Machine-learning estimates, not calculations

When Be on La's site next to a vacancy of O in rhombohedral LaAlO3 (space group R-3c) is calculated with ML-predicted HSE06, the pairing energy for Be_La• + V_O•• → (Be_La–V_O)••• (positive means attraction) is 0.84 eV.
When Co in an interstitial position next to N in an interstitial position in diamond cubic Si is calculated with estimated HSE06, the pairing energy for neutral defects (positive means attraction) is 1.79 eV.
When Ga at the Sn position next to Be in an interstitial position in α-SnO (space group P4/nmm) is calculated with ML-estimated HSE06, the pairing energy for Ga_Sn′ + Beᵢ•• → (Ga_Sn–Beᵢ)• (positive means attraction) is 0.92 eV.
When Ti on Ga's site next to a vacancy of In in CuAu-I ordered InGaAs2 (space group P-4m2) (an ordered alloy) is calculated with surrogate HSE06, the pairing energy for Ti_Ga• + V_In′ → (Ti_Ga–V_In)× (positive means attraction) is 0.45 eV.